# Learned estimates of DFT results for real and hypothetical materials (not simulated directly)

formula, method, remark, electron barrier [eV]
Nb3Ir/AlGaN2(0001) metal-semiconductor junction, ML-r2SCAN with HSE06 band edges, this method failed a lab check, 1.17
"Ti3AlC2/Si(001) metal-semiconductor junction, with In segregation", ML-r2SCAN with HSE06 band edges, this method failed a lab check, 0.38
LaPt2/AlGaAs2(001) metal-semiconductor junction, ML-r2SCAN with HSE06 band edges, this method failed a lab check, 0.69
MgAu on AlGaN2(0001), ML-r2SCAN with HSE06 band edges, this method failed a lab check, 1.95
Ti3Sb/ZnTe(001) metal-semiconductor junction, ML-r2SCAN with HSE06 band edges, this method failed a lab check, 1.20
Er/AlN(0001) metal-semiconductor junction, ML-r2SCAN with HSE06 band edges, this method failed a lab check; 4f levels left out, 2.15
Sn/β-Ga2O3(010) metal-semiconductor junction, ML-r2SCAN with HSE06 band edges, this method failed a lab check, 0.76
YB2 on ZnO(10-10), ML-r2SCAN with HSE06 band edges, this method failed a lab check, -0.19
TaRh3 on N-terminated diamond(110), ML-r2SCAN with HSE06 band edges, this method failed a lab check, 2.57
NbRh/GaN(10-10) metal-semiconductor junction, ML-r2SCAN with HSE06 band edges, this method failed a lab check, 0.80
SrSi/Ge(111) metal-semiconductor junction, ML-r2SCAN with HSE06 band edges, this method failed a lab check, 0.59
BePd on c-BN(110), ML-r2SCAN with HSE06 band edges, this method failed a lab check, 2.69
Co2B/AlAs(001) metal-semiconductor junction, ML-r2SCAN with HSE06 band edges, this method failed a lab check, 0.92
TiPt8/Ge(110) metal-semiconductor junction, ML-r2SCAN with HSE06 band edges, this method failed a lab check, 0.63
YAu on InAlAs2(110), ML-r2SCAN with HSE06 band edges, this method failed a lab check, 0.30
TiIr on c-BN(110), ML-r2SCAN with HSE06 band edges, this method failed a lab check, 3.21